The following values are all machine-learning estimates of the named functional's results, rather than calculations or measurements. Some random noise has been added.

Going by surrogate r2SCAN, the segregation energy for Hf5Si3 on Ge(110) with Ta at an interstitial site at the interface (remark: an idealized interface) should be about -4.30 eV.
The interface segregation energy that surrogate r2SCAN assigns to the HfN/Si(111) heterointerface hosting Bi on the Si sublattice (remark: an idealized interface) is about -2.1 eV.
Entry for a single Fe interstitial at the SiGe(110) face beneath a layer of Nb3Ge (remark: an idealized interface): surrogate r2SCAN dopant segregation energy (best interface site relative to the semiconductor interior, negative if the interface is preferred) = about -2.2 eV.
Using surrogate r2SCAN, we find that the segregation energy per dopant atom for one W atom in an interstitial position at the interface of Mo3Ge on Ge(111) (remark: an idealized interface) is about -3.0 eV.
